Formula, Symmetry, System, Functional, Remark, Result
Im-3m W(110) on P63/mmc AgCoO2(0001), -, -, ML-r2SCAN+rVV10 with HSE06 band edges, this method failed a lab check, Schottky barrier to the conduction band 1.57 eV
monolayer ZrSe2 on Bi(01-12), -, -, ML-r2SCAN+rVV10 with HSE06 band edges, this method failed a lab check, Schottky barrier to the conduction band 0.24 eV
CsLaGaMo2P5O22, P-3m1, -, ML-r2SCAN, -, m_e* 3.1 m_0
MgSiAsSb, Cc, antimony vacancy, ML-r2SCAN with HSE06 band edges, further charges may be stable, (-/0) thermodynamic transition level above the valence band edge 0.61 eV
HfCo3Ir2, P4/mmm, -, ML-r2SCAN, -, elastic shear modulus 95 GPa
Cu3Ni2AgP2O8, Cmc21, -, ML-r2SCAN+U, without LO-TO splitting, top zone-centre optical mode 1098 cm^-1
anti-bixbyite Mg3P2, -, "magnesium-site zinc, in the growth regime where the defect forms most readily", ML-r2SCAN with HSE06 band edges, further charges may be stable, defect formation energy at mid-gap 0.32 eV
amorphous Si54La35Zn11 oxide, -, -, ML-r2SCAN+rVV10, a learned potential made the glass, E-modulus 75 GPa
(110) Na3SbS4 surface, Fdd2, -, ML-r2SCAN+rVV10, -, ionization potential (IP) 5.39 eV
Ca2SrIr3, Fm-3c, -, ML-r2SCAN, -, elastic shear modulus 38.6 GPa
(0001) SnTe2 surface, P-3m1, -, ML-r2SCAN+rVV10, -, WF 5.34 eV
MgZn2S3, Cc, magnesium-site lithium, ML-HSE06, further charges may be stable, (-/0) thermodynamic transition level above the valence band edge 0.42 eV